a-Si28.9Ta6.8O43.1N21.2 by an ML model of a learned potential → ρ_mass 3.67 g/cc
amorphous Ti77S21Y2 oxide by an ML model of a learned potential → ρ_mass 3.90 g/cc